RbBr(100) on Ca$_{4}$P$_{2}$O(001) was studied in ML-r²SCAN+rVV10 (remark: this method failed a lab check), where its work of separation per unit area equals 0.46 J/m2. Within ML-r²SCAN+rVV10, SrAu$_{2}$O$_{4}$(110) on B$_{6}$P(0001) (remark: this method failed a lab check) is found to have a work of separation per unit area of 4.72 J/m2.